compound	symmetry	theory	reflectance (650 nm) [%]
Al4PdCaGe2	P4/mmm	ML-r2SCAN	49.9
RhTiLa	I4_1/amd	ML-r2SCAN	54.6
PdCa2As2	C2/m	ML-r²SCAN+rVV10	37.6
AlTa2O6	P6/mmm	ML-r2SCAN	10.4
Pd6NbIn	P4/mmm	ML-r2SCAN	63.9
Pt2Sr2Ge	Fdd2	ML-r2SCAN	54.7
Ir7Re	Fm-3m	ML-r2SCAN	72.8
Mn2PdSc	I4/mmm	ML-r2SCAN	54.6